Surrogate-model predictions

C2221 Y3TaO7(110) on P-3m1 Nd2O3(0001) by estimated r2SCAN+rVV10 -> ideal work of separation 2.2 J/m^2
monoclinic Co₂Al₉(101)/orthorhombic titanium monosilicide (001) stack by estimated r2SCAN+rVV10 -> ideal work of separation 3.1 J/m^2
Pm-3m HoHg(110) on Pbcn W2C(010) by estimated r2SCAN+rVV10 -> ideal work of separation 3.62 J/m^2
hexagonal thulium(0001)/cubic Cu₃Au(111) stack by estimated r2SCAN+rVV10 -> ideal work of separation 3.36 J/m^2
hexagonal chromium antimonide (10-10)/tetragonal CoPt(001) stack by estimated r2SCAN+rVV10 -> ideal work of separation 4.04 J/m^2
tetragonal bismuth oxytelluride (103)/rhombohedral AgScO₂(01-12) stack by estimated r2SCAN+rVV10 -> ideal work of separation 0.81 J/m^2
cubic dititanium carbide (100)/cubic cobalt chromite (100) stack by estimated r2SCAN+rVV10 (remark: this method failed a lab check: work of separation) -> ideal work of separation 3.9 J/m^2
Fm-3m DyH2(111) on Cmcm Pd3S(110) by estimated r2SCAN+rVV10 -> ideal work of separation 2.81 J/m^2